Surrogate-model predictions for real and hypothetical materials (not calculations)

ML-r²SCAN run on VNi2 in contact with silicon(001), with segregated Pt finished: interfacial energy = -0.27 J/m^2
ML-r²SCAN run on Ru2B3 in contact with diamond(111) finished: interfacial energy = 3.37 J/m^2
ML-r²SCAN run on ZrNi3 in contact with boron arsenide (001) finished: interfacial energy = 0.90 J/m^2
ML-r²SCAN run on dicalcium nitride in contact with silicon(001) finished: interfacial energy = 0.02 J/m^2
ML-r²SCAN run on vanadium monoboride in contact with cadmium sulfide (000-1) finished: interfacial energy = 1.48 J/m^2
ML-r²SCAN run on dimolybdenum boride in contact with beryllium telluride (110) finished: interfacial energy = 1.82 J/m^2
ML-r²SCAN run on Be2Fe in contact with zinc oxide (0001) finished: interfacial energy = -2.39 J/m^2
ML-r²SCAN run on RhPb2 in contact with In2AsP(001) finished: interfacial energy = 0.52 J/m^2
ML-r²SCAN run on rhodium silicide in contact with SiGe(001) finished: interfacial energy = 1.26 J/m^2
ML-r²SCAN run on ScAu in contact with AlGaAs2(110) finished: interfacial energy = 0.05 J/m^2
ML-r²SCAN run on ScPd3 in contact with O-terminated diamond(001) finished: interfacial energy = -3.29 J/m^2
ML-r²SCAN run on HfSn on Si(110), with segregated Al finished: interfacial energy = 0.39 J/m^2
ML-r²SCAN run on AuZn in contact with 4H-SiC(000-1) finished: interfacial energy = 1.66 J/m^2
ML-r²SCAN run on VCoSi in contact with silicon(110) finished: interfacial energy = 1.51 J/m^2
ML-r²SCAN run on TiNi3 on AlP(001) finished: interfacial energy = 1.00 J/m^2
ML-r²SCAN run on Nb on Ga2AsP(110) finished: interfacial energy = -0.02 J/m^2
ML-r²SCAN run on ZrIr2 on BAs(001) finished: interfacial energy = 1.02 J/m^2
ML-r²SCAN run on HfZn2 in contact with InGaP2(001) finished: interfacial energy = 0.01 J/m^2
ML-r²SCAN run on NbSi2 on AlN(0001) finished: interfacial energy = 2.65 J/m^2
ML-r²SCAN run on Rh3Se8 in contact with aluminum antimonide (001) finished: interfacial energy = 0.10 J/m^2
ML-r²SCAN run on TiRu in contact with cadmium selenide (10-10) finished: interfacial energy = 0.78 J/m^2
ML-r²SCAN run on pentaniobium trisilicide in contact with InAlAs2(001) finished: interfacial energy = 1.04 J/m^2
ML-r²SCAN run on Zr3Ir in contact with AlGaN2(000-1) finished: interfacial energy = -1.04 J/m^2
ML-r²SCAN run on ScZn on Ge(111) finished: interfacial energy = -0.52 J/m^2
ML-r²SCAN run on ScIn3 in contact with 6H-SiC(0001) finished: interfacial energy = 1.30 J/m^2
ML-r²SCAN run on ScPd on BeTe(110) finished: interfacial energy = -0.09 J/m^2
ML-r²SCAN run on niobium in contact with F-terminated diamond(110) finished: interfacial energy = -2.91 J/m^2
ML-r²SCAN run on CaAu5 in contact with silicon(001) finished: interfacial energy = 0.30 J/m^2
ML-r²SCAN run on MoIr3 on β-Ga2O3(-201) finished: interfacial energy = 2.49 J/m^2
ML-r²SCAN run on Fe5Si3 in contact with silicon(001), with segregated Sn finished: interfacial energy = 1.80 J/m^2
ML-r²SCAN run on nickel monoboride in contact with SiGe(110) finished: interfacial energy = 0.60 J/m^2
ML-r²SCAN run on Zr2Rh in contact with 4H-SiC(000-1) finished: interfacial energy = 0.84 J/m^2